Machine-learning estimates:

Formula  Symmetry  Functional  mh* (∥ c) [mₑ]
orthorhombic BiTiF₆  No. 71  ML-r2SCAN+U  8
tetragonal Ba₅Bi₂OTe  No. 123  ML-r2SCAN+rVV10  2.6
Pb4Eu3GdO14  R-3m  ML-DFT-r2SCAN  5
tetragonal BaSrAg₂Se₂F₂  No. 99  ML-DFT-r2SCAN  8
NaGa(SO3)2  Pnma  ML-DFT-r2SCAN  10
monoclinic Na₂Ti₄O₉  No. 12  ML-DFT-r2SCAN  9
In5Y3O12  I212121  ML-DFT-r2SCAN  5
Sr7Bi3H6Ir3F41  C2/m  ML-r2SCAN+rVV10  13
trigonal Ag₂CaF₈  No. 164  ML-r2SCAN+U  4
BaSc4Ga2Ag4Se12  Cmc21  ML-r2SCAN+rVV10  1.0
orthorhombic Na₃BaSr₂BiAs₂  No. 38  ML-r2SCAN+rVV10  0.8
Sr3PbTe4  Pmmm  ML-r2SCAN+rVV10  1.7
CaThN2  P63/mmc  ML-DFT-r2SCAN  1.1
orthorhombic La₂LiGaS₅  No. 36  ML-r2SCAN+rVV10  1.5
hexagonal CsSmO₂  No. 194  ML-DFT-r2SCAN  4
rhombohedral Cs₂Pt(OH)₆  No. 148  ML-DFT-r2SCAN  6
BiAsTe3  P-31m  ML-r2SCAN+rVV10  0.4
orthorhombic PtGa₅Br₈  No. 38  ML-r2SCAN+rVV10  3
BaSrAg2As2  P-3m1  ML-r2SCAN+rVV10  1.0
BaHgGeS4  Ama2  ML-r2SCAN+rVV10  1.3
trigonal BiSc(VO₄)₂  No. 164  ML-DFT-r2SCAN  2.6
triclinic BaCaAg₂O₂F₂  No. 1  ML-DFT-r2SCAN  2.3
orthorhombic FeBr₂H  No. 44  ML-r2SCAN+U+rVV10  4
rhombohedral SrThAs₂  No. 166  ML-r2SCAN+rVV10  0.8